Estimates, from a fitted model

For each compound: ML-estimated low-frequency dielectric constant; ML-estimated heat conductivity [W/(m K)]
O9.8N0.2F8 3.80, 1.43
Sr5Ti2SiGe6O23 16.6, 1.43
Ge3MnTe7 26.5, 0.97
CrCsO2 (C2/c, No. 15) 9.5, 2.73
Li2Co3Ge2B4O14 8.4, 4.05
BCoO3 8.4, 22.8
strontium bromate 6.9, 1.63
Br12SiTe2 6.8, 0.432